Output of a DFT surrogate for known or invented materials

formula	space group	functional	plasma energy [eV]
trigonal Ac2C	P-3m1, trigonal	ML-r²SCAN+rVV10	3.07